Output of a DFT surrogate for materials that may not exist (not simulated directly).

orthorhombic ZnAuF3 (Pmmm) | ML-r²SCAN | conduction-band effective mass 0.52 m₀
rhombohedral SrLu3GaSiO9 (R3m) | ML-r²SCAN | conduction-band effective mass 0.45 m₀
tetragonal BiGaTeF4 (I-4) | ML-r2SCAN+rVV10 | conduction-band effective mass 0.90 m₀
orthorhombic CsLiThTe3 (Cmcm) | ML-r2SCAN+rVV10 | conduction-band effective mass 0.80 m₀
Cs2AgVO4 (P21/m) | ML-r²SCAN | conduction-band effective mass 2.68 m₀
orthorhombic Rb21Ta7VTe18Se14 (Fmm2) | ML-r2SCAN+rVV10 | conduction-band effective mass 4.0 m₀
trigonal Bi2CdZnO4Cl2 (P3221) | ML-r²SCAN | conduction-band effective mass 0.78 m₀
tetragonal EuMnI4 (I41/amd) | ML-r2SCAN+U+rVV10 | conduction-band effective mass 1.18 m₀
triclinic N2Te4 (P-1) | ML-r2SCAN+rVV10 | conduction-band effective mass 0.28 m₀
TlYVCl6 (P-31c) | ML-r2SCAN+U | conduction-band effective mass 3.5 m₀
SrMnWO6 (P-1) | ML-r2SCAN+U | conduction-band effective mass 5.8 m₀
monoclinic Tl2Hg2CuBr8 (C2/m) | ML-r2SCAN+rVV10 | conduction-band effective mass 9.6 m₀
tetragonal CsK2AgO2 (I4/mmm) | ML-r2SCAN+rVV10 | conduction-band effective mass 0.84 m₀
Ca2Sn2YCu3O8 (Pmna) | ML-r²SCAN | conduction-band effective mass 0.77 m₀
triclinic C13H16N2O3Pd (P-1) | ML-r2SCAN+rVV10 | conduction-band effective mass 7.5 m₀
KRb3ZrGa2Br14 (R-3) | ML-r2SCAN+rVV10 | conduction-band effective mass 4.2 m₀
trigonal InTiNbO6 (P-31c) | ML-r²SCAN | conduction-band effective mass 1.32 m₀
triclinic V3TeI4Br3 (P1) | ML-r2SCAN+U+rVV10 | conduction-band effective mass 6.3 m₀
triclinic (H3O)C2O2Cl2F·5H2O (P-1) | ML-r2SCAN+rVV10 | conduction-band effective mass 6.1 m₀
tetragonal AgCd2AlO4 (I-42m) | ML-HSE06 with spin-orbit coupling where it matters, over all directions | conduction-band effective mass 0.261 m₀
triclinic VSc7Cl12 (P-1) | ML-r²SCAN | conduction-band effective mass 7.8 m₀
hexagonal Y3(SeO3)4F (P63) | ML-r²SCAN | conduction-band effective mass 7.3 m₀
NiHfTeO6 (P-31c) | ML-r²SCAN | conduction-band effective mass 0.55 m₀
Li2MoOF5 (Cm) | ML-r2SCAN+U | conduction-band effective mass 10.8 m₀
triclinic NaCuH3 (P-1) | ML-r²SCAN | conduction-band effective mass 0.53 m₀
trigonal Mg2Ga2S5 (P-3m1) | ML-r2SCAN+rVV10 | conduction-band effective mass 0.252 m₀
tetragonal P3V2Si3O12 (P42/n) | ML-r2SCAN+U | conduction-band effective mass 3.9 m₀
tetragonal Be2CuFeO3Se (P4/nmm) | ML-r²SCAN | conduction-band effective mass 15.0 m₀
Hf(TeO3)2 (R3) | ML-r2SCAN+rVV10 | conduction-band effective mass 1.54 m₀
trigonal Ag5SbPbSe5O (P3m1) | ML-r²SCAN | conduction-band effective mass 0.35 m₀
orthorhombic MgCd3Se3S (Cmcm), carriers: electrons | ML-HSE06 with spin-orbit coupling where it matters, over all directions | conduction-band effective mass 0.185 m₀
triclinic C17H12FNO (P-1) | ML-r2SCAN+rVV10 | conduction-band effective mass 6.3 m₀